Estimated by a model fitted to DFT

## film of Ta2GaC(0001) on SnSe(100) (Pnma)
estimated r2SCAN+rVV10 results
remark: this method failed a lab check: work of separation
work of separation: 2.3 J/m²

## film of Nb(110) on Ir4Si5(001)
estimated r2SCAN+rVV10 results
work of separation: 4.18 J/m²

## film of TaS2(0001) on Ru7B3(10-10)
estimated r2SCAN+rVV10 results
work of separation: 2.06 J/m²

## film of FePt(101) on ZnWO4(110)
estimated r2SCAN+rVV10 results
remark: this method failed a lab check: work of separation
work of separation: 1.17 J/m²

## film of ZnAs2(100) on SrTiO3(100)
estimated r2SCAN+rVV10 results
work of separation: 0.58 J/m²

## film of TiRe(111) on V2AlC(0001)
estimated r2SCAN+rVV10 results
work of separation: 5.26 J/m²

## film of GaAs(110) on Ba3P4(010)
estimated r2SCAN+rVV10 results
work of separation: 0.84 J/m²

## film of SnF3(100) on LiAlSi(100)
estimated r2SCAN+rVV10 results
work of separation: 2.23 J/m²

## P6/mmm LaCu2(10-11) on P63/mmc WS2(0001)
estimated r2SCAN+rVV10 results
remark: this method failed a lab check: work of separation
work of separation: 1.03 J/m²

## film of Pt(111) on NdPt2(100)
estimated r2SCAN+rVV10 results
work of separation: 3.85 J/m²

## Cmcm FeAl6(001) on P63/mmc Mg(0001)
estimated r2SCAN+rVV10 results
work of separation: 1.52 J/m²

## film of Li(100) on FeNi3(100)
estimated r2SCAN+rVV10 results
work of separation: 2.68 J/m²

## film of TaN(10-10) (P-6m2) on ZnSnAs2(110)
estimated r2SCAN+rVV10 results
remark: this method failed a lab check: work of separation
work of separation: 0.48 J/m²

## film of PdSi(101) on tetragonal MoO2(100)
estimated r2SCAN+rVV10 results
work of separation: 1.13 J/m²

## film of TiIr3(100) on HfGe2(001)
estimated r2SCAN+rVV10 results
work of separation: 4.42 J/m²

## film of YMg(100) on Ti(0001)
estimated r2SCAN+rVV10 results
work of separation: 2.79 J/m²

## Pm-3n V3Ge(110) on Pa-3 PdAs2(110)
estimated r2SCAN+rVV10 results
work of separation: 4.05 J/m²

## P63/mmc Hf(10-11) on I4/mmm La2BiO2(101)
estimated r2SCAN+rVV10 results
work of separation: 2.34 J/m²

## Pm-3m Ti3AlN(111) on Fm-3m ScSb(100)
estimated r2SCAN+rVV10 results
work of separation: 2.27 J/m²

## film of TaSb2(10-1) on hexagonal La(0001)
estimated r2SCAN+rVV10 results
work of separation: 2.36 J/m²

## film of Ti2AlC(0001) on YbPd(111)
estimated r2SCAN+rVV10 results
work of separation: 3.56 J/m²

## P-6m2 MoP(10-11) on P21/m ZrSe3(001)
estimated r2SCAN+rVV10 results
remark: this method failed a lab check: work of separation
work of separation: 1.36 J/m²

## film of Nb3B4(001) on KH(110)
estimated r2SCAN+rVV10 results
remark: this method failed a lab check: work of separation
work of separation: 1.21 J/m²

## film of RuAl(100) on VFeSb(110)
estimated r2SCAN+rVV10 results
remark: this method failed a lab check: work of separation
work of separation: 4.48 J/m²

## film of Nb2B3(010) on AlP(110)
estimated r2SCAN+rVV10 results
remark: this method failed a lab check: work of separation
work of separation: 2.68 J/m²

## Sc(0001) on top of corundum-type Al2O3(01−12)
estimated r2SCAN+rVV10 results
remark: this method failed a lab check: a work of adhesion's change between two substrates
work of separation: 1.98 J/m²

## Fm-3m K2Pt(111) on Pnma LaGaO3(110)
estimated r2SCAN+rVV10 results
work of separation: 1.06 J/m²

## film of Al(100) on Ni3Se2(11-20)
estimated r2SCAN+rVV10 results
work of separation: 3.43 J/m²

## film of Ca3Ti2O7(100) on Ba4Sb2O(001)
estimated r2SCAN+rVV10 results
work of separation: 0.68 J/m²

## film of PdHg(110) on Hf(10-11)
estimated r2SCAN+rVV10 results
work of separation: 3.23 J/m²

## Fm-3m Rh(100) on Pnma Ru2Si(001)
estimated r2SCAN+rVV10 results
work of separation: 4.84 J/m²

## film of RuAl(100) on RhTe(10-10)
estimated r2SCAN+rVV10 results
work of separation: 2.85 J/m²